Estimated by a model fitted to DFT

Compound, Theory, Remark, Ideal work of separation [J/m2]
orthorhombic CoB (001) deposited on cubic PrB₆ (111), surrogate r2SCAN+rVV10, -, 3.27
hexagonal Co (101̄0) deposited on β′-NbRu (101), surrogate r2SCAN+rVV10, -, 4.72
Fm-3m Al(110) on C2/m TiO(201), surrogate r2SCAN+rVV10, -, 1.88
I4/mmm TiAl3(112) on I-42m Cu2ZnGeS4(001), surrogate r2SCAN+rVV10, this method failed a lab check: work of separation, 1.48
cubic YB₆ (110) deposited on cubic ZrOS (110), surrogate r2SCAN+rVV10, this method failed a lab check: work of separation, 1.6
Ni (001) on top of V₂O₅ (001), surrogate r2SCAN+rVV10, this method failed a lab check: a work of adhesion's change between two substrates, 1.34
AlB2-type YSi₂ (101̄1) deposited on hexagonal LaGa₂ (0001), surrogate r2SCAN+rVV10, -, 2.06
Fd-3m LiZn(100) on P-6m2 WC(10-10), surrogate r2SCAN+rVV10, -, 2.6
Pm-3m ErMg(100) on P63/mmc Nb4AlC3(0001), surrogate r2SCAN+rVV10, -, 3.07
cubic LaMg (100) deposited on cubic TiN (100), surrogate r2SCAN+rVV10, -, 1.48
perovskite GdScO₃ (100) deposited on ilmenite-type CaSnO₃ (101̄4), surrogate r2SCAN+rVV10, -, 2.47
tetragonal TiSb₂ (110) deposited on tetragonal Ba₄As₂O (101), surrogate r2SCAN+rVV10, this method failed a lab check: work of separation, 1.01
α-Pt₂Si (112) deposited on orthorhombic RuB₂ (110), surrogate r2SCAN+rVV10, -, 3.39
Fm-3m Fe3Al(100) on I4/mmm Sr2ZnN2(001), surrogate r2SCAN+rVV10, this method failed a lab check: work of separation, 2.34
orthorhombic Cr₃C₂ (100) deposited on spinel Co₃O₄ (100), surrogate r2SCAN+rVV10, this method failed a lab check: work of separation, 4.21
C49 ZrSi₂ (010) deposited on hcp Os (101̄1), surrogate r2SCAN+rVV10, -, 5.71